# Neural-network predictions (not simulated directly)

Within ML-r²SCAN, TlGaS2 [C2/c] is found to have a mean linear CTE at 300 K of 22 ×10⁻⁶ K⁻¹.